Estimates, from a fitted model

Each compound, then its ML-estimated melting point [K]
Eu2Rh3SSe is 1600
nitrogen trifluoride (NF3) is 77
NF5 is 110
AlH9C3 is 300
RbGdAl3H13 is 720
Co0.9Mn0.1 is 1600
TiW2 is 2800
Ca2Fe2GeS7 is 1300
Na3LaBr6 is 820
BiCu2 is 900
CaZnSiS4 is 1300
BrCl5 is 190
CaSm2Si3O10 is 1800
VCo2P is 1700
Ge0.3O2Si0.7 is 1400
Ce26Ru8In9 is 1100
Pr3Ho2Ga4 is 1400
NaMg2 is 680
Al5F6 is 870
barium bromide chloride (BaBrCl) is 1100
Au3Co3Yb is 1300
PrK3I6 is 850
SrIn2(SiO4)2 is 1900
Cs2TeH6 is 540
Ba2Sn is 1300
ISn is 580
Si3Lu is 1400
GaSr (Pm-3m) is 1100
CuIrO4 is 1100
LiYF3.2Cl0.8 is 1100
InPd2 is 1500
Cd2In3Se3I7 is 810